# Values estimated by a neural network for real and hypothetical materials

When a-Al–B–Si–O–N (20.7 at.% Al, 14.2 at.% B, 8.2 at.% Si, 33.6 at.% O and 23.4 at.% N) is calculated with ML-r²SCAN (remark: a learned potential made the glass), the static relative permittivity is 7.3.
We ran ML-HSE06 on Cd3O12SrTi4 (Im-3) and found that its estimated bandgap energy is 3.5 eV.
When the (0001) face of B8C7Ti (R-3m) is calculated with ML-RPBE, the E_ads(H) from RPBE is -0.2 eV.
When CGa3 (P-3m1) is calculated with ML-r²SCAN, the bulk modulus is 88 GPa.
We ran ML-HSE06 on SrNiBr4 (C2/c) and found that its estimated bandgap energy is 3.5 eV.
We ran ML-HSE06 + spin-orbit coupling on AlxGa1−xAs (x = 0.3125)/Si1−xGex (x = 0.125) grown on Si0.25Ge0.75(001) (remark: this method failed a lab check) and found that its CBO (Si0.875Ge0.125 − Al0.3125Ga0.6875As) is -0.7 eV.
We ran ML-r2SCAN+rVV10 with HSE06 band edges on ML MoSSe (S side down) in contact with In(001) (remark: this method failed a lab check) and found that its electron Schottky barrier is 0.3 eV.
When amorphous Zr48Y27La25 oxide is calculated with ML-r2SCAN+rVV10 (remark: a learned potential made the glass), the Young's modulus is 114 GPa.
When amorphous Al76Ti13Si7Zn4 oxide is calculated with ML-r2SCAN+rVV10 (remark: a learned potential made the glass), the Young's modulus is 146 GPa.
When Ta2ReOs (P21/m) is calculated with ML-r²SCAN, the shear modulus μ is 134 GPa.
We ran ML-r2SCAN+U on Ba2CoI2O5V (Cmcm) and found that its bulk modulus is 34 GPa.
When a-Si–Al–La–O (13.4 at.% Si, 13.4 at.% Al, 10.4 at.% La and 62.7 at.% O) is calculated with ML-r2SCAN+rVV10 (remark: a learned potential made the glass), the ΔE_form is -3.3 eV per atom.
We ran ML-r2SCAN+rVV10 on the (10-1) face of F5FeMn (P21/c) and found that its VBM depth below vacuum is 6.5 eV.
We ran ML-r2SCAN with HSE06 band edges on the barium vacancy (V_Ba) in CaFe2O4-type BaDy2O4 (in the growth that favours it most) (remark: further charges may be stable) and found that its formation energy ΔEf with the Fermi level at the center of the bandgap is 0.0 eV.
When the (10-1) face of ordered Al0.75Ga0.25As0.5P0.5 (Cc) is calculated with ML-RPBE, the E_ads(O) from RPBE is 0.3 eV.
When the (010) surface of BaLaNb2O3N3 (Pmc21) is calculated with ML-r²SCAN, the VBM depth below vacuum is 4.5 eV.